Read every value below as a machine-learned estimate of what the stated method would give, not as a calculation or measurement. Some random noise has been added.

In this work, the defect binding energy (pair and separate parts all uncharged, positive means bound) for an interstitial Fe atom in the first coordination shell of Zr substituting for Ga in GaN at the estimated HSE06 level is 0.69 eV.
In the case of bulk 2H-WSe2 with a single Mg atom replacing W sitting right next to Zr substituting for W, the complex binding energy (sum of the two neutral formation energies minus that of the neutral pair) from estimated HSE06 is about 0.43 eV.
With exchange and correlation described by estimated HSE06, the defect-pair binding energy (all species neutral, positive for attraction) for a single S adatom directly beside the Sn-on-W substitution in monolayer WSe2 is about 1.17 eV.
For H at a site normally held by Te as a nearest neighbour of the Mg_Zn substitutional defect in ZnTe (F-43m), estimated HSE06 gives the binding energy (separated minus paired, all defects neutral) as about 1.1 eV.
Note that the estimated HSE06 pair binding energy (neutral charge states, negative if unbound) for the 1NN complex of an interstitial Mn atom with substitutional Be on the Ga site in zinc-blende GaSb is about 1.7 eV.
